Compound & Space group & Functional & Valence-band hole effective mass [m0] \\
\hline
K2Y4Li4Se9 & C2/m & ML-DFT-r2SCAN & 0.88 \\
CsTcO4 & Pbcn & ML-r2SCAN+rVV10 & 12.6 \\
Zr6GeTa2O18 & P-1 & ML-DFT-r2SCAN & 5.0 \\
B$_{10}$Br$_6$H$_4$N$_2$ & Cm & ML-r2SCAN+rVV10 & 3.14 \\
C$_2$H$_7$GdO$_8$S & P$\bar{1}$ & ML-r2SCAN+rVV10 & 15.3 \\
Sr2CoMoO6 & R-3m & ML-r2SCAN+U & 4.6 \\
H$_3$NRb$_2$Sn$_2$ & P2$_1$/c & ML-r2SCAN+rVV10 & 0.91 \\
Bi$_5$Ca$_8$I & I$\bar{4}$ & ML-r2SCAN+rVV10 & 0.43 \\
FePtInO5 & P21 & ML-r2SCAN+U & 2.97 \\
BiCsHgTe$_3$ & P1 & ML-r2SCAN+rVV10 & 0.85 \\
K2H2Si & C2/c & ML-r2SCAN+rVV10 & 2.53 \\
Cl$_5$Dy$_2$Gd$_3$H$_5$I$_5$ & P$\bar{1}$ & ML-r2SCAN+rVV10 & 2.38 \\
As$_2$In$_2$K$_2$O & C2/m & ML-DFT-r2SCAN & 0.80 \\
AuBa$_3$O$_{15}$P$_4$Zn & C2/m & ML-DFT-r2SCAN & 9.7 \\
Ba2Lu(CO3)2F3 & Pbcn & ML-DFT-r2SCAN & 15.4 \\
As$_2$CsK$_4$Rb & Pmm2 & ML-r2SCAN+rVV10 & 2.22 \\
CrMgRhS$_4$ & Imma & ML-DFT-r2SCAN & 2.28 \\
Rb2Zn2Cd8AsAuS14 & P1 & ML-r2SCAN+rVV10 & 2.35 \\
La$_4$MgO$_{12}$Ti$_3$ & P$\bar{1}$ & ML-r2SCAN+U & 8.0 \\
Cs3RbK2As2 & P3m1 & ML-r2SCAN+rVV10 & 2.85 \\
CaZr(AsO4)2 & P1 & ML-DFT-r2SCAN & 5.0 \\
Rb4CdNp3O12 & Im-3m & ML-DFT-r2SCAN & 24.1 \\
Sr3P2F & P21 & ML-DFT-r2SCAN & 2.10 \\
N$_4$O$_4$ & P4$_2$/mnm & ML-r2SCAN+rVV10 & 5.0 \\